Calculated results with some random noise added

We ran approximate HSE06 on In substituting for Hf adjacent to C on the O sublattice in monoclinic HfO2 (remark: the host may rearrange around C_O–In_Hf(+2)) and found that its defect-pair binding energy for C_O(+3) + In_Hf(-1) → C_O–In_Hf(+2) is 1.33 eV.